Calculated results with some random noise added

θ-Al2O3, Ga on Al's site next to Ga on Al's site | approximate HSE06 | binding energy (positive if they attract) (between neutral defects) -0.02 eV
zinc-blende GaP, nearest-neighbor pair of a vacant phosphorus site and a nitrogen atom occupying a phosphorus site | approximate HSE06 (remark: N_P–v_P can rearrange into a lower defect; v_P can rearrange into a lower defect) | binding energy with pair and constituents neutral 0.23 eV